Surrogate-model predictions

compound & functional & work of separation [J/m²] \\
\hline
cubic RbGeI$_{3}$ (100) grown on tetragonal Ba$_{2}$ZrO$_{4}$ (001) & ML-estimated r2SCAN+rVV10 & 0.5 \\